Estimates for ideal, clean interfaces

Calculations on rhombohedral Bi2Te3(0001)/cubic Na2S(111) with estimated r2SCAN+rVV10 yield a W_sep of 0.34 J m-2.
With estimated r2SCAN+rVV10, we obtain for cubic BN(110)/cubic CdTe(100) a W_sep of 0.29 J m-2.
Calculations on cubic Laves phase MgCu2(100)/cubic LiI(100) with estimated r2SCAN+rVV10 (remark: this method failed a lab check: work of separation) yield a W_sep of 0.5 J m-2.
With estimated r2SCAN+rVV10, we obtain for cubic Laves phase YRh2(100)/cubic ZnTe(100) (remark: this method failed a lab check: work of separation) a W_sep of 1.8 J m-2.
With estimated r2SCAN+rVV10, we obtain for body-centered cubic Nb(100)/orthorhombic MoGe2(100) a W_sep of 4.66 J m-2.
Calculations on face-centered cubic Ni(110)/orthorhombic HfSi(210) with estimated r2SCAN+rVV10 yield a W_sep of 4.07 J m-2.
With estimated r2SCAN+rVV10, we obtain for Pm-3m TiRu(110) on Fm-3m Co2MnSn(111) a W_sep of 4.49 J m-2.
Calculations on Ni(111) on TiSi(210) (FeB structure) with estimated r2SCAN+rVV10 (remark: this method has passed no lab check, and failed one on pairs that react) yield a W_sep of 4.01 J m-2.